Surrogate-model predictions

- 4H-SiC, P on Si's site next to Zn on C's site: ML-estimated HSE06 pair binding energy at total charge +2 0.43 eV
- diamond cubic Si [Fd-3m], 1NN complex of one Na atom in an interstitial position with the P_Si substitutional defect: ML-predicted HSE06 complex binding energy, P_Si(+1) + Na_i(+1) → P_Si–Na_i(+2) -0.54 eV
- alpha-GaN, 1NN complex of Ni at a site normally held by Ga with Ag on the Ga sublattice: surrogate HSE06 complex binding energy for total charge 0 0.52 eV
- wurtzite AlN, 1NN complex of a single N interstitial with H at an interstitial site: estimated HSE06 (remark: shallow levels aren't counted) E_C − ε(+1/0) 4.2 eV
- InGaZnO4 [P2/m], P_In-Zn_i complex, an ordered alloy: estimated HSE06 (remark: shallow levels aren't counted) transition level above valence band (+2/0) 2.84 eV
- polar orthorhombic HfO2, silver at a hafnium site next to sulfur on the oxygen site: estimated HSE06 binding energy, neutral complex from neutral partners 3.99 eV